| Formula | Symmetry | System | Theory | Remark | Result |
|---|---|---|---|---|---|
| Co1 Pd1 Si1 | F4̄3m, #216 | (331)-oriented surface | ML-PBEsol | - | specific surface energy 2.0 J/m2 |
| amorphous indium tin aluminum oxide (In₀.₇₇Sn₀.₁₂Al₀.₁₁O₁.₅₆) | - | - | ML-r²SCAN+rVV10 | a learned potential made the glass | formation energy E_f -1.9 eV per atom |
| Mg3Te2S | Imm2 | (130) surface | ML-r²SCAN+rVV10 | - | ionisation energy 6.1 eV |
| Hf₅Ga₃ on top of InAlAs₂(001) | - | - | ML-r2SCAN | - | interfacial energy σ 0.0 J/m2 |
| Ag1 C4 Cd3 Ga3 N8 | P2, #3 | - | ML-r2SCAN | without LO-TO splitting | highest-frequency Γ mode without LO–TO splitting 2056 cm-1 |
| ordered GaAs₀.₇₅P₀.₂₅ | P4̄3m, #215 | - | ML-r²SCAN+rVV10 | - | shear elastic modulus 50 GPa |
| SrMoO4 | I41/a | (001) surface | ML-r2SCAN | - | ionisation energy 7.4 eV |
| C1 S1 V2 | R3̄m, #166 | - | ML-HSE06 | - | predicted energy band gap 0.0 eV |
| Ge1 Mg2 N4 Si1 | I4̄, #82 | (110)-oriented surface | ML-r²SCAN+D4 | - | specific surface energy 2.3 J/m2 |
| Ag2 Cl4 Zn1 | P4̄2m, #111 | - | ML-HSE06 | - | optical dielectric constant 3.1 |
| Ba5 Ga4 S7 Te4 | Imm2, #44 | - | ML-r²SCAN+rVV10 | - | bulk modulus B 38 GPa |
| Cu7 In8 Na1 S16 | I4̄, #82 | - | ML-r²SCANh | - | ΔHf -0.7 eV per atom |
| interface of Si₀.₂₈₁₂₅Ge₀.₅₉₃₇₅Sn₀.₁₂₅ with Si₀.₇₅Ge₀.₂₅ grown on Si(001) | - | - | ML-HSE06+SOC | this method failed a lab check | VBO (Si₀.₂₈₁₂₅Ge₀.₅₉₃₇₅Sn₀.₁₂₅ − Si₀.₇₅Ge₀.₂₅) 0.8 eV |
| a-Se-Si-Te-As (39 at.% Si, 17 at.% Te and 4 at.% As, balance Se) | - | - | ML-r²SCAN+rVV10 | a learned potential made the glass | E 19 GPa |
| Cu1 In2 O4 | Fd3̄m, #227 | O vacancy diffusion, ion charge: -2, path: the easiest | ML-r²SCAN on a learned potential's paths | - | migration barrier Em 0.7 eV |
| Co2 La1 O6 | C2/m, #12 | - | ML-r²SCAN+U and HSE06 | - | static εr 16 |